Estimated by a model fitted to DFT

Formula; Functional; Remark; Result
Fm-3m Pd(100) on Fm-3m CaF2(111); surrogate r2SCAN+rVV10; this method failed a lab check: work of separation; work of separation (WoS) 0.5 J/m²
Ir(111)/Al-terminated V2AlC(0001); surrogate r2SCAN+rVV10; this method has passed no lab check, and failed one on pairs that react; interfacial cleavage energy 5 J/m²
Fd-3m Ti2C(111) on P4/mbm Hf3Ge2(111); surrogate r2SCAN+rVV10; -; work of separation (WoS) 4.3 J/m²
P6/mmm ScB2(10-11) on top of F-43m AlSb(110); surrogate r2SCAN+rVV10; this method failed a lab check: work of separation; work of separation (WoS) 1.7 J/m²
R-3c LaAlO3(01-12) on top of P21/m HfSe3(001); surrogate r2SCAN+rVV10; -; work of separation (WoS) 0.4 J/m²
Fm-3m Ni(110) on top of P63/mmc C(0001); surrogate r2SCAN+rVV10; -; work of separation (WoS) 0.9 J/m²
I41md NbAs(001) on top of C2221 Y3TaO7(010); surrogate r2SCAN+rVV10; this method failed a lab check: work of separation; work of separation (WoS) 1.6 J/m²
Pm-3m Ba3SnO(111) on top of Im-3m W(110); surrogate r2SCAN+rVV10; -; work of separation (WoS) 2.2 J/m²
Ce(001)/CdF2(111); surrogate r2SCAN+rVV10; this method failed a lab check: a work of adhesion's change between two substrates; interfacial cleavage energy 2.6 J/m²
Fm-3m BaF2(110) on I4/mcm RbN3(001); surrogate r2SCAN+rVV10; -; work of separation (WoS) 0.5 J/m²
I41/amd YVO4(110) on top of P63/m Ba4Ta2O9(0001); surrogate r2SCAN+rVV10; -; work of separation (WoS) 0.8 J/m²
F-43m GaP(111)B on P63/m Si3N4(0001); surrogate r2SCAN+rVV10; -; work of separation (WoS) 2.5 J/m²
F-43m CuBr(110) on top of Cmc21 Sr2Nb2O7(010); surrogate r2SCAN+rVV10; -; work of separation (WoS) 0.5 J/m²
Cmcm InBr(110) on top of Fm-3m SrF2(110); surrogate r2SCAN+rVV10; -; work of separation (WoS) 0.4 J/m²
Fm-3m KCl(110) on top of R-3m Sr3V2O8(01-12); surrogate r2SCAN+rVV10; -; work of separation (WoS) 0.5 J/m²
P42/mnm Ti2N(110) on top of Cmmm Ta5B6(010); surrogate r2SCAN+rVV10; -; work of separation (WoS) 5 J/m²